# Predictions of a model fitted to DFT

| formula | theory | remark | conduction band offset (second layer relative to the first layer) [eV] |
|---|---|---|---|
| In0.125Al0.5625Ga0.3125N/In0.0625Al0.6875Ga0.25N heterojunction, coherently strained to (0001)-oriented GaN | ML-HSE06 + spin-orbit coupling | this method failed a lab check | 0.37 |
| Al0.625Ga0.375As0.9375P0.0625/Al0.5Ga0.5As0.375P0.625 heterojunction, coherently strained to (001)-oriented GaAs | ML-HSE06 + spin-orbit coupling | this method failed a lab check | -0.22 |
| In0.3125Ga0.6875As0.25P0.75/In0.3125Ga0.6875P heterojunction, coherently strained to (001)-oriented In0.0625Al0.9375As | ML-HSE06 + spin-orbit coupling | this method failed a lab check | 0.13 |
| In0.5Al0.1875Ga0.3125As/Al0.6875Ga0.3125As0.0625P0.9375 heterojunction, coherently strained to (001)-oriented AlAs0.4375P0.5625 | ML-HSE06 + spin-orbit coupling | this method failed a lab check | 0.03 |
| Al0.5625Ga0.4375As/MgS0.5Se0.5 on GaAs(110) | ML-HSE06 + spin-orbit coupling | this method failed a lab check | -0.05 |
| Si0.90625Ge0.09375/AlAs0.9375P0.0625 heterojunction, coherently strained to (001)-oriented Ge | ML-HSE06 + spin-orbit coupling | this method failed a lab check | 0.59 |
| In0.3125Al0.625Ga0.0625As/GaAs0.9375P0.0625 heterojunction, coherently strained to (001)-oriented GaAs | ML-HSE06 + spin-orbit coupling | this method failed a lab check | -0.21 |
| GaAs0.5P0.5/In0.1875Al0.8125As heterojunction, coherently strained to (110)-oriented Ge | ML-HSE06 + spin-orbit coupling | this method failed a lab check | -0.10 |